# Estimates from a network trained on simulations for possibly hypothetical materials (not calculations)

With ML-r²SCAN, we obtain for LaCdS3 (P21/c, #14) (at 300 K) a median free path (heat carriers) of 21.3 nm. With ML-r²SCAN, we obtain for Ca2Ga12NiPt (P4/m, #83) a width of hyperbolic range of 0.000 eV.